These calculated values have been blurred a little, so none is exact

| Crystal | System | Theory | Acceptor level (0/-) above Ev [eV] |
|---|---|---|---|
| ferroelectric orthorhombic hafnium dioxide | complex of a Zr substitutional on Hf and an Al substitutional on Hf | approximate HSE06 | 1.15 |
| sapphire (aluminium oxide) | complex of a Zr substitutional on Al and a N substitutional on O | approximate HSE06 | 7.04 |